Estimates, from a fitted model

ML-estimated linear thermal expansivity [10⁻⁶/K]:
Sc6Zn2Ni2O13: 9.0
La2Ti3CoS10: 14.4
FeSbBr: 18.0
B1.99Fe0.01GeO5: 7.3
Cs7Zr2Cr3O12: 16.4
Re0.4Ru0.6: 6.1
NaFeBO3: 14.4
Sr2Al2.65Au6.35: 15.5
Cr(HO)3: 16.3
Na2CeN2: 16.5
AuMg1.5Mn0.5: 18.9
SiOs3 (Pm-3n, #223): 6.9
RbSn6Te10Pb2: 21.5
Tb5P3: 11.2
In4Ti3O12: 10.0
rhenium(III) bromide: 31.5
B2O10Sr5Ti: 10.9
Sr3Er2Ge3O12: 8.2
RbTb3O3: 17.3
NiZrF6: 23.5
N3P2 (Ia-3, #206): 6.6
PH10C5: 33.0
Be3Ga2Ge6O18: 1.1
Li0.99Fe0.66Ni0.34O2: 13.2
Rh3Ge (Pnma, #62): 10.7
Co0.44Zn0.56O (Fm-3m): 13.0
Mn0.15Cr0.85: 9.9
Zr6AlSiC4: 8.2
Mn1.3Mg0.7SiO4: 8.9
TiC0.71N0.29: 8.5
K2V4CaO12: 12.0